# Learned estimates of DFT results for possibly hypothetical materials (not first-principles results)

the Nb₃Ta/HfO₂ interface, with 7 O/nm² at the interface was studied in ML-r2SCAN (remark: a learned potential made the glass; this method failed a lab check), where its effective work function equals 4.1 eV.